Estimates, from a fitted model

Columns: ML-estimated formation enthalpy [eV/atom]; ML-estimated bulk modulus [GPa]; ML-estimated Debye temperature Θ_D [kelvins]
K3TbF6 | -3.56, 34.6, 290
MgGe2Cu | -0.13, 75, 336
Sr2As | -1.04, 39.0, 232
Ce0.6Sm0.4O1.925 | -3.79, 187, 438
gallium(I) oxide (Ga2O) | -1.06, 64, 328
TaMo2 (P6_3/mmc, no. 194) | -0.10, 253, 353
LuGe2 | -0.62, 85, 284
PH5 | 0.05, 3.63, 231
europium monosilicide (EuSi) | -0.72, 54, 275
NaAuBr4 (I4/mcm, no. 140) | -0.74, 14.1, 115
RhSi3 | -0.15, 135, 436
AlAu | -0.41, 124, 252
Bi2F5 | -2.27, 55, 247
BaGa2Ge2S8 | -1.02, 34.5, 267
SrTe6Zn5 (C2/m) | -0.75, 37.8, 196
Tl2CuSnS4 | -0.41, 32.7, 189
Ga3Se | -0.33, 49.9, 254
Na8Dy2Si3O13 | -2.85, 74, 466
Ti0.9In0.1 (P6_3/mmc, no. 194) | -0.10, 104, 372
La57Co13 | -0.10, 30.7, 150
Y3Cd5S12 (P-62m) | -1.29, 64, 256
CoI3 | -0.26, 14.0, 122
BiPt3 | -0.13, 188, 182
beryllium tungstate (BeWO4) | -2.51, 174, 508